- Ra(BF4)F [C2/c]: ML-r2SCAN meta-GGA predicted band-gap energy 7.47 eV
- Ni-Ag-Al compound Ni3Ag2Al5 [P4/mmm]: ML-r2SCAN meta-GGA predicted band-gap energy 0.00 eV